Estimated by a model fitted to DFT

| formula | theory | remark | result |
|---|---|---|---|
| tetragonal Zr3Si (100) with a tetragonal TiAl3 (001) overlayer | estimated r²SCAN+rVV10 | - | work of separation per unit area 3.3 J m-2 |
| orthorhombic CdP2 (100) with a tetragonal ZnGa2Te4 (001) overlayer | estimated r²SCAN+rVV10 | - | work of separation per unit area 0.76 J m-2 |
| Al(111) on WO3(010) (monoclinic tungsten trioxide structure) | estimated r²SCAN+rVV10 | this method failed a lab check: a work of adhesion's change between two substrates | interface separation energy 1.63 J m-2 |
| hexagonal YSi2 (10-11) with a trigonal ZrTe2 (0001) overlayer | estimated r²SCAN+rVV10 | - | work of separation per unit area 0.49 J m-2 |
| hexagonal Tm (0001) with a hexagonal TaSi2 (10-10) overlayer | estimated r²SCAN+rVV10 | - | work of separation per unit area 3.63 J m-2 |
| tetragonal CuAlS2 (110) with an α-BaCu2Se2 (001) overlayer | estimated r²SCAN+rVV10 | - | work of separation per unit area 0.86 J m-2 |
| P6/mmm NbB2(10-11) on Pm-3m FeCo(110) | estimated r²SCAN+rVV10 | - | work of separation per unit area 4.01 J m-2 |
| rhombohedral B13C2 (01-12) with a hexagonal LaZn5 (10-10) overlayer | estimated r²SCAN+rVV10 | - | work of separation per unit area 3.63 J m-2 |
| C49 ZrSi2 (010) with an orthorhombic IrGe (011) overlayer | estimated r²SCAN+rVV10 | - | work of separation per unit area 3.43 J m-2 |
| trigonal Te (10-10) with a trigonal MgAl2C2 (0001) overlayer | estimated r²SCAN+rVV10 | - | work of separation per unit area 0.67 J m-2 |
| cubic Rb2Te (110) with a tetragonal V8N (100) overlayer | estimated r²SCAN+rVV10 | this method failed a lab check: work of separation | work of separation per unit area 1.14 J m-2 |
| I4/mmm MoSi2(001) on Pm-3m TiRu(111) | estimated r²SCAN+rVV10 | - | work of separation per unit area 4.95 J m-2 |
| orthorhombic Cd2GeAs4 (001) with a t-HfO2 (001) overlayer | estimated r²SCAN+rVV10 | - | work of separation per unit area 0.66 J m-2 |
| tetragonal Mo5Ge3 (101) with a B2 PrCd (111) overlayer | estimated r²SCAN+rVV10 | - | work of separation per unit area 3.03 J m-2 |
| Fdd2 Sr3As4(010) on R-3m CuGaO2(01-12) | estimated r²SCAN+rVV10 | - | work of separation per unit area 0.79 J m-2 |
| rhombohedral SmSI (0001) with a CuAu-I-type MnPt (001) overlayer | estimated r²SCAN+rVV10 | this method failed a lab check: work of separation | work of separation per unit area 0.53 J m-2 |